{"formula": "Ni₂Si(001) (Pnma)/Y₆WO₁₂(10-11) (R-3)", "xc": "ML-r2SCAN+rVV10 with HSE06 band edges", "remark": "this method failed a lab check", "n-type SBH [eV]": 0.63}